{"compound": "Ba2Ca2TlSnLi", "space_group": "I4mm", "method": "ML-r²SCAN+rVV10", "C_abs/V of a small sphere in water (400–700 nm) [μm²/μm³]": 24}
{"compound": "Ir4Cu3Sn", "space_group": "P4/mmm", "method": "ML-r2SCAN meta-GGA", "C_abs/V of a small sphere in water (400–700 nm) [μm²/μm³]": 17}
{"compound": "Ni2Sb9Pt", "space_group": "P4/m, no. 83", "method": "ML-r²SCAN+rVV10", "C_abs/V of a small sphere in water (400–700 nm) [μm²/μm³]": 10}
{"compound": "SrRhPdGa2", "space_group": "P4/nmm, no. 129", "method": "ML-r2SCAN meta-GGA", "C_abs/V of a small sphere in water (400–700 nm) [μm²/μm³]": 25}
{"compound": "YRhSi", "space_group": "P21/c, no. 14", "method": "ML-r2SCAN meta-GGA", "C_abs/V of a small sphere in water (400–700 nm) [μm²/μm³]": 15}
{"compound": "SrTiPt", "space_group": "Pnma", "method": "ML-r2SCAN meta-GGA", "C_abs/V of a small sphere in water (400–700 nm) [μm²/μm³]": 20}
{"compound": "HfTi2AlB", "space_group": "Cmcm, no. 63", "method": "ML-r2SCAN meta-GGA", "C_abs/V of a small sphere in water (400–700 nm) [μm²/μm³]": 13}
{"compound": "ZrMgHf", "space_group": "Imma", "method": "ML-r2SCAN meta-GGA", "C_abs/V of a small sphere in water (400–700 nm) [μm²/μm³]": 14}
{"compound": "BaCuOSe", "space_group": "P42/mmc", "method": "ML-r2SCAN meta-GGA", "C_abs/V of a small sphere in water (400–700 nm) [μm²/μm³]": 8.3}
{"compound": "MoHfSi4", "space_group": "Immm, no. 71", "method": "ML-r2SCAN meta-GGA", "C_abs/V of a small sphere in water (400–700 nm) [μm²/μm³]": 8.5}
{"compound": "LuVBi2", "space_group": "P-3m1, no. 164", "method": "ML-r²SCAN+rVV10", "C_abs/V of a small sphere in water (400–700 nm) [μm²/μm³]": 11}
{"compound": "Mg5Zn5Co4Ni9", "space_group": "Cmcm, no. 63", "method": "ML-r2SCAN meta-GGA", "C_abs/V of a small sphere in water (400–700 nm) [μm²/μm³]": 19}
{"compound": "Zr2SbRh2", "space_group": "P4/mbm", "method": "ML-r2SCAN meta-GGA", "C_abs/V of a small sphere in water (400–700 nm) [μm²/μm³]": 11}
{"compound": "ScRuPdIn", "space_group": "Fmm2", "method": "ML-r2SCAN meta-GGA", "C_abs/V of a small sphere in water (400–700 nm) [μm²/μm³]": 14}
{"compound": "TiV2Ir", "space_group": "P42/mmc", "method": "ML-r2SCAN meta-GGA", "C_abs/V of a small sphere in water (400–700 nm) [μm²/μm³]": 11}
{"compound": "CaMgPGa", "space_group": "F-43m", "method": "ML-r2SCAN meta-GGA", "C_abs/V of a small sphere in water (400–700 nm) [μm²/μm³]": 16}
{"compound": "La2Y2Al3Ga3Sn2", "space_group": "P4mm, no. 99", "method": "ML-r2SCAN meta-GGA", "C_abs/V of a small sphere in water (400–700 nm) [μm²/μm³]": 13}
{"compound": "CaLa2Ni4Ge3", "space_group": "P-4m2, no. 115", "method": "ML-r2SCAN meta-GGA", "C_abs/V of a small sphere in water (400–700 nm) [μm²/μm³]": 19}
{"compound": "Y4GeS3", "space_group": "I4/mmm, no. 139", "method": "ML-r²SCAN+rVV10", "C_abs/V of a small sphere in water (400–700 nm) [μm²/μm³]": 19}
{"compound": "La8Au2Sc", "space_group": "P6322, no. 182", "method": "ML-r2SCAN meta-GGA", "C_abs/V of a small sphere in water (400–700 nm) [μm²/μm³]": 18}
{"compound": "Sc4PtGa12", "space_group": "Im-3m", "method": "ML-r2SCAN meta-GGA", "C_abs/V of a small sphere in water (400–700 nm) [μm²/μm³]": 12}
{"compound": "Sr3Cu6Ga5", "space_group": "Immm, no. 71", "method": "ML-r2SCAN meta-GGA", "C_abs/V of a small sphere in water (400–700 nm) [μm²/μm³]": 23}
{"compound": "CaCuY2", "space_group": "Cmcm, no. 63", "method": "ML-r2SCAN meta-GGA", "C_abs/V of a small sphere in water (400–700 nm) [μm²/μm³]": 31}
{"compound": "Sc3TiGa12", "space_group": "P4/mmm, no. 123", "method": "ML-r2SCAN meta-GGA", "C_abs/V of a small sphere in water (400–700 nm) [μm²/μm³]": 10}
{"compound": "VSbB3", "space_group": "Cmcm, no. 63", "method": "ML-r2SCAN meta-GGA", "C_abs/V of a small sphere in water (400–700 nm) [μm²/μm³]": 12}
{"compound": "Ta2Ir3Si", "space_group": "P63/mmc, no. 194", "method": "ML-r2SCAN meta-GGA", "C_abs/V of a small sphere in water (400–700 nm) [μm²/μm³]": 10}
{"compound": "Zr5Al2C3", "space_group": "R-3m", "method": "ML-r2SCAN meta-GGA", "C_abs/V of a small sphere in water (400–700 nm) [μm²/μm³]": 15}
{"compound": "Si2MgTiN", "space_group": "P4/mmm", "method": "ML-r2SCAN meta-GGA", "C_abs/V of a small sphere in water (400–700 nm) [μm²/μm³]": 15}
{"compound": "Hf3Zr2Cr5Sn10", "space_group": "R-3m, no. 166", "method": "ML-r2SCAN meta-GGA", "C_abs/V of a small sphere in water (400–700 nm) [μm²/μm³]": 12}
{"compound": "Mn4PtO", "space_group": "Cmcm, no. 63", "method": "ML-r2SCAN meta-GGA", "C_abs/V of a small sphere in water (400–700 nm) [μm²/μm³]": 15}
{"compound": "Pd5Ga4", "space_group": "C2/m", "method": "ML-r2SCAN meta-GGA", "C_abs/V of a small sphere in water (400–700 nm) [μm²/μm³]": 20}
{"compound": "Ru2InSi", "space_group": "Fm-3m, no. 225", "method": "ML-r2SCAN meta-GGA", "C_abs/V of a small sphere in water (400–700 nm) [μm²/μm³]": 13}